## cubic GaSi64 in P-43m
ML-r²SCAN results
remark: probably metallic, and in good metals electrons carry most of the heat
minimum phonon thermal conductivity: 1.38 W/m-K

## Zr2Ti3PN in Cmmm
ML-r²SCAN results
remark: probably metallic, and in good metals electrons carry most of the heat
minimum phonon thermal conductivity: 1.39 W/m-K

## LiRhIn2 in Fm-3m
ML-r²SCAN results
remark: probably metallic, and in good metals electrons carry most of the heat
minimum phonon thermal conductivity: 0.743 W/m-K

## K2Ag2SiS4 in Fddd
ML-r²SCAN results
minimum phonon thermal conductivity: 0.470 W/m-K

## hexagonal In2PdSc6 in P-62m
ML-r²SCAN results
remark: probably metallic, and in good metals electrons carry most of the heat
minimum phonon thermal conductivity: 0.725 W/m-K

## Ti2Mn12P7 in P-6
ML-r²SCAN results
remark: probably metallic, and in good metals electrons carry most of the heat
minimum phonon thermal conductivity: 1.42 W/m-K

## monoclinic CsO7P2Sc in P21
ML-r²SCAN results
minimum phonon thermal conductivity: 1.01 W/m-K

## orthorhombic Ba3Ge2Nb2 in Immm
ML-r²SCAN results
remark: probably metallic, and in good metals electrons carry most of the heat
minimum phonon thermal conductivity: 0.348 W/m-K

## rhombohedral AgAu4Mn7O22Te4 in R32
ML-r2SCAN+U results
minimum phonon thermal conductivity: 0.810 W/m-K

## WHo2 in Immm
ML-r²SCAN results
remark: probably metallic, and in good metals electrons carry most of the heat
minimum phonon thermal conductivity: 0.469 W/m-K

## tetragonal Al7Mg3SbZr6 in P4/mmm
ML-r²SCAN results
remark: probably metallic, and in good metals electrons carry most of the heat
minimum phonon thermal conductivity: 1.04 W/m-K

## monoclinic Cu5Sn in C2/m
ML-r²SCAN results
remark: probably metallic, and in good metals electrons carry most of the heat
minimum phonon thermal conductivity: 0.85 W/m-K

## triclinic AgFeHf2O6 in P-1
ML-r²SCAN results
minimum phonon thermal conductivity: 1.06 W/m-K

## Ti8FeNi8Pt6Rh in P42/mmc
ML-r²SCAN results
remark: probably metallic, and in good metals electrons carry most of the heat
minimum phonon thermal conductivity: 1.07 W/m-K

## cubic LaSm7 in Fm-3m
ML-r²SCAN results
remark: probably metallic, and in good metals electrons carry most of the heat
minimum phonon thermal conductivity: 0.312 W/m-K

## La3CuGa3 in P3m1
ML-r²SCAN results
remark: probably metallic, and in good metals electrons carry most of the heat
minimum phonon thermal conductivity: 0.493 W/m-K

## tetragonal In2N3Zn in P4/mmm
ML-r²SCAN results
remark: probably metallic, and in good metals electrons carry most of the heat
minimum phonon thermal conductivity: 1.15 W/m-K

## monoclinic BiH6I2NO3Te2 in C2/c
ML-r2SCAN+rVV10 results
minimum phonon thermal conductivity: 0.409 W/m-K

## rhombohedral Cd3NiO4 in R-3c
ML-r2SCAN+U results
minimum phonon thermal conductivity: 1.16 W/m-K

## tetragonal Ga2Mn4O in I4/mmm
ML-r²SCAN results
remark: probably metallic, and in good metals electrons carry most of the heat
minimum phonon thermal conductivity: 1.01 W/m-K

## Ti2Mn3Ge5 in Pnma
ML-r²SCAN results
remark: probably metallic, and in good metals electrons carry most of the heat
minimum phonon thermal conductivity: 1.10 W/m-K

## Pd7As in Fm-3m
ML-r²SCAN results
remark: probably metallic, and in good metals electrons carry most of the heat
minimum phonon thermal conductivity: 0.699 W/m-K

## SrSn2Pd in Cmcm
ML-r²SCAN results
remark: probably metallic, and in good metals electrons carry most of the heat
minimum phonon thermal conductivity: 0.464 W/m-K

## monoclinic BrRhTe in C2/m
ML-r2SCAN+rVV10 results
minimum phonon thermal conductivity: 0.412 W/m-K

## orthorhombic Al6CuPt5 in Immm
ML-r²SCAN results
remark: probably metallic, and in good metals electrons carry most of the heat
minimum phonon thermal conductivity: 0.831 W/m-K

## PtNi2Zn4 in I4/mmm
ML-r²SCAN results
remark: probably metallic, and in good metals electrons carry most of the heat
minimum phonon thermal conductivity: 0.93 W/m-K

## orthorhombic Mn2NbO8W in Cmmm
ML-r2SCAN+U results
minimum phonon thermal conductivity: 1.55 W/m-K

## MgHfO2 in P63/mmc
ML-r²SCAN results
minimum phonon thermal conductivity: 1.63 W/m-K

## orthorhombic AgGe2Mn3 in Pmc21
ML-r²SCAN results
remark: probably metallic, and in good metals electrons carry most of the heat
minimum phonon thermal conductivity: 0.794 W/m-K

## Ga3Ir4Rh2 in Fmmm
ML-r²SCAN results
remark: probably metallic, and in good metals electrons carry most of the heat
minimum phonon thermal conductivity: 0.94 W/m-K

## CaNi2SnZn in P4/nmm
ML-r²SCAN results
remark: probably metallic, and in good metals electrons carry most of the heat
minimum phonon thermal conductivity: 0.640 W/m-K

## cubic Mn6Si7Ti16 in Fm-3m
ML-r²SCAN results
remark: probably metallic, and in good metals electrons carry most of the heat
minimum phonon thermal conductivity: 1.41 W/m-K